Within ML-DFT (r2SCAN), Mg8Au2Sn [C2/m] is found to have a ρλ along the worst axis of 18.9 ×10⁻¹⁶ Ω m².
CrCoNi2 [I-4m2] was studied in ML-DFT (r2SCAN), where its ρλ along the worst axis equals 10.1 ×10⁻¹⁶ Ω m².
Within ML-DFT (r2SCAN), PrCu4Ga8 [I4/mmm] is found to have a ρλ along the worst axis of 15.8 ×10⁻¹⁶ Ω m².
Ni5SiB2 [I4/mcm] was studied in ML-DFT (r2SCAN), where its ρλ along the worst axis equals 15.0 ×10⁻¹⁶ Ω m².
ZrTi3N2 [P-3m1] was studied in ML-DFT (r2SCAN), where its ρλ along the worst axis equals 17.6 ×10⁻¹⁶ Ω m².
Sc2InHf [Imm2] was studied in ML-DFT (r2SCAN), where its ρλ along the worst axis equals 35.0 ×10⁻¹⁶ Ω m².
ZrPd4Ga3 [R-3m] was studied in ML-DFT (r2SCAN), where its ρλ along the worst axis equals 14.0 ×10⁻¹⁶ Ω m².
ZrAg6Al [C2/m] was studied in ML-DFT (r2SCAN), where its ρλ along the worst axis equals 28.5 ×10⁻¹⁶ Ω m².
Within ML-DFT (r2SCAN), ScPd5Au4 [Cmmm] is found to have a ρλ along the worst axis of 21.2 ×10⁻¹⁶ Ω m².
Zr6SeN4 [Cmcm] was studied in ML-DFT (r2SCAN), where its ρλ along the worst axis equals 26.5 ×10⁻¹⁶ Ω m².
Within ML-DFT (r2SCAN), Hf6PtAg [Amm2] is found to have a ρλ along the worst axis of 27.4 ×10⁻¹⁶ Ω m².
Ba4AcLaZn2O11 [P4/mmm] was studied in ML-DFT (r2SCAN), where its ρλ along the worst axis equals 133 ×10⁻¹⁶ Ω m².
Ag3Ni2In [Pmmn] was studied in ML-DFT (r2SCAN), where its ρλ along the worst axis equals 14.7 ×10⁻¹⁶ Ω m².
RhPdAl [I4mm] was studied in ML-DFT (r2SCAN), where its ρλ along the worst axis equals 10.9 ×10⁻¹⁶ Ω m².
Sr6PN [C2/m] was studied in ML-r²SCAN+rVV10, where its ρλ along the worst axis equals 66 ×10⁻¹⁶ Ω m².
Within ML-DFT (r2SCAN), BaCu2Zn9 [P-1] is found to have a ρλ along the worst axis of 21.6 ×10⁻¹⁶ Ω m².
Within ML-DFT (r2SCAN), SrMg6Sb4 [P-6m2] is found to have a ρλ along the worst axis of 128 ×10⁻¹⁶ Ω m².
Ba8RhN2 [C2/m] was studied in ML-r²SCAN+rVV10, where its ρλ along the worst axis equals 107 ×10⁻¹⁶ Ω m².
Ti3In2Sn3Se8 [R3m] was studied in ML-r²SCAN+rVV10, where its ρλ along the worst axis equals 165 ×10⁻¹⁶ Ω m².
Cr3Si2 [Pnma] was studied in ML-DFT (r2SCAN), where its ρλ along the worst axis equals 61 ×10⁻¹⁶ Ω m².
La4SiSeS2 [P2/m] was studied in ML-DFT (r2SCAN), where its ρλ along the worst axis equals 25.8 ×10⁻¹⁶ Ω m².
Within ML-DFT (r2SCAN), Ca4RuP [C2/c] is found to have a ρλ along the worst axis of 89 ×10⁻¹⁶ Ω m².
BaB [R-3m] was studied in ML-r²SCAN+rVV10, where its ρλ along the worst axis equals 49.6 ×10⁻¹⁶ Ω m².
ZrMn14Al17V21Co [R-3m] was studied in ML-DFT (r2SCAN), where its ρλ along the worst axis equals 41.3 ×10⁻¹⁶ Ω m².